{"formula": "amorphous Si29Y2.3P2O66.6", "xc": "ML-r²SCAN+rVV10", "remark": "a learned potential made the glass", "Young's modulus [GPa]": 66}
{"formula": "amorphous Sr86C14 oxynitride with 5% N", "xc": "ML-r²SCAN+rVV10", "remark": "a learned potential made the glass", "Young's modulus [GPa]": 52.3}
{"formula": "amorphous InSbSe (atomic ratio In:Sb:Se = 17:49:34)", "xc": "ML-r²SCAN+rVV10", "remark": "a learned potential made the glass", "Young's modulus [GPa]": 31.6}
{"formula": "amorphous GeTeSe (atomic ratio Ge:Te:Se = 8:56:36)", "xc": "ML-r²SCAN+rVV10", "remark": "a learned potential made the glass", "Young's modulus [GPa]": 17.2}
{"formula": "amorphous Ge56Nb39Ti5 oxide", "xc": "ML-r²SCAN+rVV10", "remark": "a learned potential made the glass", "Young's modulus [GPa]": 54}
{"formula": "amorphous Hf39Ba38In23 oxide", "xc": "ML-r²SCAN+rVV10", "remark": "a learned potential made the glass", "Young's modulus [GPa]": 73}
{"formula": "amorphous Ti47H45N8 at 2.247 g/cm³", "xc": "ML-r²SCAN+rVV10", "remark": "a learned potential made the glass", "Young's modulus [GPa]": 157}
{"formula": "amorphous Si–Al–B–O–N (25.4 at.% Si, 15.2 at.% Al, 1.7 at.% B, 20.8 at.% O and 36.9 at.% N)", "xc": "ML-r²SCAN+rVV10", "remark": "a learned potential made the glass", "Young's modulus [GPa]": 196}
{"formula": "amorphous La48Nb39Ti13 oxide", "xc": "ML-r²SCAN+rVV10", "remark": "a learned potential made the glass", "Young's modulus [GPa]": 81}
{"formula": "amorphous GeSbTeSe (atomic ratio Ge:Sb:Te:Se = 21:29:15:35)", "xc": "ML-r²SCAN+rVV10", "remark": "a learned potential made the glass", "Young's modulus [GPa]": 23.6}
{"formula": "amorphous MgTeSeS (atomic ratio Mg:Te:Se:S = 15:67:14:4)", "xc": "ML-r²SCAN+rVV10", "remark": "a learned potential made the glass", "Young's modulus [GPa]": 22.3}
{"formula": "amorphous Ta16.1B10.1Y7.4O66.4", "xc": "ML-r²SCAN+rVV10", "remark": "a learned potential made the glass", "Young's modulus [GPa]": 84}
{"formula": "amorphous Ta19.3Ti7.2Ge3.6O69.9", "xc": "ML-r²SCAN+rVV10", "remark": "a learned potential made the glass", "Young's modulus [GPa]": 92}
{"formula": "amorphous BCN:H (42 at.% B, 10 at.% C, 35 at.% N and 13 at.% H, mass density 1.580 g cm⁻³)", "xc": "ML-r²SCAN+rVV10", "remark": "a learned potential made the glass", "Young's modulus [GPa]": 91}
{"formula": "amorphous Ti47Al34Zr19 oxide", "xc": "ML-r²SCAN+rVV10", "remark": "a learned potential made the glass", "Young's modulus [GPa]": 138}
{"formula": "amorphous GeAsS (atomic ratio Ge:As:S = 19:48:33)", "xc": "ML-r²SCAN+rVV10", "remark": "a learned potential made the glass", "Young's modulus [GPa]": 26.0}
{"formula": "amorphous AsS (atomic ratio As:S = 49:51)", "xc": "ML-r²SCAN+rVV10", "remark": "a learned potential made the glass", "Young's modulus [GPa]": 15.2}
{"formula": "amorphous Ni58Pt30In7Cu5", "xc": "ML-r²SCAN", "remark": "a learned potential made the glass; the modulus is about 15% above a fully relaxed glass's", "Young's modulus [GPa]": 111}
{"formula": "amorphous Zr92Si8 oxynitride with 50% N", "xc": "ML-r²SCAN+rVV10", "remark": "a learned potential made the glass", "Young's modulus [GPa]": 151}
{"formula": "amorphous Al–Ge–O–N (22 at.% Al, 17.3 at.% Ge, 46.7 at.% O and 14 at.% N)", "xc": "ML-r²SCAN+rVV10", "remark": "a learned potential made the glass", "Young's modulus [GPa]": 135}
{"formula": "amorphous GaSbSe (atomic ratio Ga:Sb:Se = 27:13:60)", "xc": "ML-r²SCAN+rVV10", "remark": "a learned potential made the glass", "Young's modulus [GPa]": 28.3}
{"formula": "amorphous C42B33Si25 at 2.035 g/cm³", "xc": "ML-r²SCAN+rVV10", "remark": "a learned potential made the glass", "Young's modulus [GPa]": 166}
{"formula": "amorphous Cr46Zn23In19Y12 oxide", "xc": "ML-r²SCAN+rVV10", "remark": "a learned potential made the glass", "Young's modulus [GPa]": 73}
{"formula": "amorphous LaCNH (atomic ratio La:C:N:H = 33:35:16:16, mass density 3.148 g cm⁻³)", "xc": "ML-r²SCAN+rVV10", "remark": "a learned potential made the glass", "Young's modulus [GPa]": 204}